A fitted model's guesses for real and hypothetical materials (not first-principles results).

Crystal & Space group & System & Theory & Remark & Result \\
\hline
Sr3Eu12Ag & Im-3m & - & ML-DFT (r2SCAN) & - & ω$_{p}$ 1.36 eV \\
ZrTe$_{2}$C$_{2}$S$_{2}$O$_{16}$ & P$\bar{1}$ & - & ML-DFT (r2SCAN) & - & electronic part of the relative permittivity (ε$_{el}$) 3.43 \\
Ta$_{80}$Al$_{10}$Ni$_{10}$ glass & - & - & ML-DFT (r2SCAN) & a learned potential made the glass & volumetric mass density 14.75 g/cm³ \\
Y$_{4}$Ga$_{3}$Si & Pmm2 & - & ML-DFT (r2SCAN) & - & G-modulus 53 GPa \\
Ga$_{2}$CoIrSe$_{3}$S$_{3}$ & Pc & - & ML-DFT (r2SCAN) & - & high-frequency dielectric constant ε$_{∞}$ (r2SCAN) 9.6 \\
single-layer platinum disulfide contacted by PdBi$_{2}$ & - & - & ML-r2SCAN+rVV10 & - & rigid work of separation 0.44 J/m2 \\
SrNi$_{4}$Fe$_{2}$ & R$\bar{3}$m & - & ML-DFT (r2SCAN) & - & ω$_{p}$ 3.86 eV \\
single-layer WSSe (S side down) contacted by Ti$_{2}$CCl$_{2}$ & - & - & ML-r2SCAN+rVV10 & - & rigid work of separation 0.29 J/m2 \\
BaInCu$_{6}$BS$_{8}$ & I$\bar{4}$ & - & ML-DFT (r2SCAN) & - & ε$_{s}$ 12.9 \\
As$_{25}$Hf$_{4}$Se$_{55}$In$_{16}$ glass & - & - & ML-DFT (r2SCAN) & a learned potential made the glass & static k value 16.4 \\
MgZrPd$_{2}$Ba$_{2}$ & I$\bar{4}$2d & - & ML-DFT (r2SCAN) & without LO-TO splitting & maximum zone-center phonon frequency (no LO-TO splitting) 228 cm⁻¹ \\
SrMnCl4 & P2/c & - & ML-r2SCAN+U & - & E$_{form}$ -2.22 eV atom⁻¹ \\
Be$_{2}$SnSiAs$_{4}$ & I$\bar{4}$ & substitutional Ga on the Be site & an ML model of the study of a defect (r2SCAN, against HSE06's band edges) & further charges may be stable & defect formation enthalpy at mid-gap E$_{F}$ under the growth conditions most favourable to the defect 0.32 eV \\
GdTh$_{3}$Bi$_{2}$Rh$_{6}$ & Imm2 & - & ML-DFT (r2SCAN) & - & resistivity ρ at 300 K 41.4 μΩ-cm \\
TiGa$_{8}$C$_{7}$(0001) & R$\bar{3}$m & - & ML-RPBE & - & E$_{ads}$(H) from RPBE 0.07 eV \\
Ru$_{2}$MnIn & Fm$\bar{3}$m & - & ML-DFT (r2SCAN) & - & incompressibility 196 GPa \\
P63/mmc Hf(0001) on C2/c Y2SiO5(20-1) & - & - & ML-r2SCAN+rVV10 with HSE06 band edges & this method failed a lab check & electron barrier height 1.61 eV \\
amorphous Co68Hf32 & - & - & ML-DFT (r2SCAN) & a learned potential made the glass; the modulus is about 15% above a fully relaxed glass's & Young's modulus E 134 GPa \\
hexagonal vanadium aluminum carbide (0001) contact on hexagonal neodymium oxide (0001), coincidence cell 2 & - & - & ML-r2SCAN+rVV10 with HSE06 band edges & this method failed a lab check; 4f levels left out & electron barrier height 1.01 eV \\
Nb$_{88}$Ni$_{12}$ glass & - & - & ML-DFT (r2SCAN) & a learned potential made the glass & volumetric mass density 8.35 g/cm³ \\
Ag$_{16}$Cd$_{7}$PtGe$_{8}$Se$_{24}$S$_{8}$ & Cm & - & ML-HSEsol & - & estimated band-gap energy 0.82 eV \\
Ca$_{2}$CrNbO$_{6}$ & P2$_{1}$/c & - & ML-r2SCAN+U and HSE06 & - & electronic part of the relative permittivity (ε$_{el}$) 4.60 \\
a-Al$_{2}$O$_{3}$ with a Ti$_{3}$Ir metal gate, with 4.5 O/nm² at the interface & - & - & ML-DFT (r2SCAN) & a learned potential made the glass & unrelaxed work of adhesion 3.10 J/m2 \\
interface between silver(001) and M′-fergusonite-type yttrium tantalate ($\bar{1}$11) & - & - & ML-r2SCAN+rVV10 with HSE06 band edges & - & electron barrier height 1.55 eV \\